Surrogate-model predictions for materials that may not exist (not first-principles results)

Within ML-hybrid DFT (HSE06), a (10$\bar{1}$1)-oriented surface of Ba$_2$H$_3$Cl [P$\bar{3}$m1, #164] (from the bulk band edges) is found to have an IP of 4.28 eV.